- Ag₂In₂Se₃S [I2₁3, cubic]: ML-r2SCAN and r2SCAN+rVV10 static relative permittivity 10.9
- K₂BiSbSe₄ [P2₁/c, monoclinic]: ML-r2SCAN meta-GGA static relative permittivity 25.5
- MnAl₂CrIn₂S₈ [Cm, monoclinic]: ML-r2SCAN+U and HSE06 static relative permittivity 11.7
- MnO(TeO₄) [C2/c, monoclinic]: ML-r2SCAN+U and HSE06 static relative permittivity 17.9
- Tl₃TaS₄ [I4̄3m, cubic]: ML-r2SCAN and HSE06 static relative permittivity 17.7
- Pt(SO3)2 [P21/c]: ML-r2SCAN meta-GGA static relative permittivity 6.28
- Cs4Mg2SnGeTe8 [I-42m]: ML-r2SCAN and r2SCAN+rVV10 static relative permittivity 8.7
- Tb₂V₂O₇ [Fd3̄m, cubic]: ML-r2SCAN+U and HSE06 static relative permittivity 147